These notes report only estimates from a machine-learned model of what the named methods would give, not calculations or measurements. Some random noise has been added.

The predicted Eb (energy cost of separating the pair) for neutral pair from neutral constituents for Ag_Ge-Au_Ge in germanium (Ge), using estimated DFT-HSE06, is 0.5 eV.
Note on the vacancy-centred Bi3V cluster in diamond-cubic Ge (Fd-3m) after capturing interstitial Ta: neutral-interstitial binding energy with estimated DFT-HSE06 is 1.7 eV.
For a carbon–lithium defect pair (C_Ge–Li_Ge) in diamond-cubic germanium (Fd-3m), estimated DFT-HSE06 gives the binding energy (positive if they attract) (between neutral defects) as about 0.8 eV.
The pairing energy (positive means attraction) for neutral defects that estimated DFT-HSE06 assigns to a Sc substitutional adjacent to an Ag interstitial defect in elemental silicon-I is about 3.45 eV.
Estimated DFT-HSE06 puts the association energy for neutral pair from neutral constituents (> 0 is attractive) for the Bi_Si-Ta_i associate in diamond cubic Si at -0.04 eV.
Estimated binding energy of the added interstitial for the defect in α-germanium made by adding Pd at an interstitial site to a vacant site bordered by one Zn in substitutional positions (remark: all defects neutral) (estimated DFT-HSE06): about 2.89 eV.
The short answer is that the estimated DFT-HSE06 E_bind for neutral pair from neutral constituents (energy cost of separating the pair) for a Sc–Cr defect pair (Sc_i–Cr_Si) in elemental silicon is 2.3 eV.
In estimated DFT-HSE06, the binding energy (positive if they attract) (between neutral defects) associated with the S–Fe complex (S_Si–Fe_i) in zinc-blende SiGe (ordered mixed crystal) is 1.0 eV.
Here the total binding energy for a vacant site bordered by one Ga and three As in substitutional positions in diamond-cubic Ge (Fd-3m) (remark: all defects neutral) is given by estimated DFT-HSE06 as 5.08 eV.
In estimated DFT-HSE06, the E_bind for neutral defects (isolated defects minus complex) associated with an aluminum–lithium defect pair (Al_Si–Li_i) in zinc-blende SiGe (alloy with ordered site occupancy) is 1.6 eV.
System: diamond cubic Si (Fd-3m, No. 227) containing B at an interstitial site attached to a dopant-vacancy complex of composition Se3V; functional: estimated DFT-HSE06; interstitial detachment energy (cost of moving the added interstitial far from the cluster, all species neutral): 1.04 eV.
Method: estimated DFT-HSE06; property: total neutral-cluster binding energy; structure: a cluster of two Sb and two As substituted next to a vacancy in diamond cubic elemental silicon (Fd-3m); value: about 6.19 eV.
Checked the estimated DFT-HSE06 binding energy (positive if they attract) (between neutral defects) for the complex formed by an interstitial Zr atom and a Ba substitutional in diamond-cubic germanium and got about 2.33 eV.
With estimated DFT-HSE06, the interstitial detachment energy (cost of moving the added interstitial far from the cluster, all species neutral) for the defect in diamond-cubic Ge (Fd-3m) made by adding one Zr atom in an interstitial position to a single N2V defect is 4.7 eV.
Here the trapping energy (energy released when the neutral cluster binds one more neutral interstitial) for an extra Al atom between lattice sites attached to the vacancy-centred SbV cluster in diamond cubic Si (Fd-3m) is given by estimated DFT-HSE06 as 5.7 eV.
